Surrogate-model predictions

- YF3 (space group Pnma), +2 state of the Cu interstitial, orthorhombic: ML-estimated HSE06 hopping barrier for long-range diffusion 1.4 eV
- β-Si3N4, Mn on interstitial sites with charge +1: ML-HSE06 migration barrier 0.31 eV
- Ga2O3, +1 state of Mn on interstitial sites, β-phase: ML-predicted HSE06 migration barrier 0.35 eV
- ZnS (space group F-43m), Si on interstitial sites [+4], zinc-blende: ML-estimated HSE06 energy barrier for diffusion (excluding formation) 2.09 eV
- ZnSe (space group F-43m), As(i) in charge state -1, zinc-blende: ML-estimated HSE06 hopping barrier for long-range diffusion 0.73 eV
- zinc-blende GaSb, interstitial Hf atoms in the +2 charge state: ML-estimated HSE06 migration barrier 1.54 eV
- TiO2 (space group P42/mnm), As substituting O and migrating via a O vacancy [+1], rutile: estimated HSE06 hopping barrier for long-range diffusion 1.89 eV
- Cu2O (space group Pn-3m), migration of interstitial W, cuprite, charge 0: surrogate r2SCAN energy barrier for diffusion (excluding formation) 1.03 eV
- BeO (space group P63mc), interstitially diffusing As in charge state +3, wurtzite: ML-predicted HSE06 rate-limiting migration barrier 2.14 eV
- AlN, +3 state of Co on interstitial sites, wurtzite: ML-HSE06 energy barrier for diffusion (excluding formation) 2.97 eV
- quartz-type GeO2, interstitial S atoms with charge -2: ML-estimated r2SCAN long-range migration barrier 0.47 eV
- SiC, +2 state of Ta atom at an interstitial site, 3C: ML-r2SCAN migration barrier 1.88 eV
- LiTaO3, Sr_i(+2), rhombohedral: estimated HSE06 migration barrier 1.92 eV
- TiN, vacancy-assisted F on Ti sites (with V_Ti), rock-salt: ML-predicted r2SCAN migration barrier 3.52 eV
- ZrO2 (space group P21/c), Al migration by the interstitial mechanism, monoclinic, charge +3: surrogate HSE06 activation energy for migration 2.25 eV
- SnO (space group P4/nmm), migration of interstitial Br, tetragonal, charge -1: ML-HSE06 migration barrier 0.28 eV
- ZrSiO4 (space group I41/amd), mobile interstitial Hf with charge +2, zircon-type: surrogate HSE06 migration barrier 0.52 eV
- In2O3 (space group Ia-3), P(i), q = -1, bixbyite: ML-r2SCAN kinetic barrier to long-range diffusion 1.57 eV
- CaF2, interstitial Ge atoms with charge -2, fluorite-type: estimated r2SCAN diffusion barrier 0.95 eV
- bixbyite Sc2O3, mobile interstitial W carrying total charge +6: ML-predicted r2SCAN hopping barrier for long-range diffusion 2.51 eV
- Si2N2O, W_i carrying total charge 0, orthorhombic: surrogate r2SCAN rate-limiting migration barrier 1.01 eV
- diamond, W on interstitial sites, q = +1: ML-predicted r2SCAN activation energy for migration 3.09 eV
- Al2O3 (space group C2/m), diffusing N interstitials in the +3 charge state, θ-phase: estimated r2SCAN migration barrier 1.01 eV
- Si (space group Fd-3m), interstitial Pt atoms with charge +1, diamond-cubic: ML-predicted r2SCAN migration barrier 0.37 eV